Machine-learning estimates, not calculations

silicon, Pd on Si's site next to interstitial Li by ML-predicted HSE06 → charge-neutral pair binding energy 0.97 eV
3C-SiC, substitutional Cd on the C site as a nearest neighbour of substitutional C on the Si site by surrogate HSE06 → complex binding energy with E_F at the valence band's top 2.43 eV